Surrogate-model predictions

surrogate HSE06 gives the Mn_i defect in the first coordination shell of the Al-on-B substitution in hexagonal BN a charge-neutral pair binding energy of 1.9 eV.